Estimates, from a fitted model

compound | ML-estimated polycrystalline shear modulus [GPa]
SbSCl: 13.0
B₃Ni₂: 122
Fe2.925Ca0.081Mg0.069Al1.9Si2.7Sn0.3O12: 91
Ti₂.₂₅Ta₀.₇₅Ga₁.₁C₁.₈: 125
Ta0.5Nb0.5C0.994: 209
AlTiEuBaO₆: 94
BeSiS₃ (Pbca, No. 61): 25.3
Li₀.₉₅Bi₀.₀₅: 5.6
RuMn₂O₄: 44.9
As₀.₈₇P₀.₁₃: 25.4
Co₆ErGe₆: 97
VMnTi: 57
Ba₀.₈La₀.₂FeO₃: 73
Al₂Ho₂SrO₇: 111
Al0.8Co5.372C0.948W0.88 (Pm-3m): 95
V₃Ba₅BrO₁₂: 27.5
IrV₂S: 82
Sc₂Hf₃SiAs₂N₉: 94
AlIr2: 103
Y₀.₁Yb₀.₉PO₄: 67
V₅Ge₃B: 115
Te₂CS: 7.8
Hf4B12Ir9: 108
SeSF₂ (P2₁, No. 4): 5.6